Estimated by a model fitted to DFT

We ran estimated r2SCAN+rVV10 on a film of TiAl(101) on VSi2(0001) (C40 type) (remark: this method has passed no lab check, and failed one on pairs that react) and found that its interfacial work of separation is 3.66 J m-2.

We ran estimated r2SCAN+rVV10 on Pm-3m Ni3Si(100) on an I4/mcm CuAl2(110) substrate and found that its interfacial work of separation is 4.74 J m-2.

We ran estimated r2SCAN+rVV10 on P63/mcm Zr5Si3(10-10) on P6/mmm YSi2(10-10) and found that its interfacial work of separation is 3.32 J m-2.

When P42/mmc PtS(101) on F-43m CuI(110) is calculated with estimated r2SCAN+rVV10, the interfacial work of separation is 0.59 J m-2.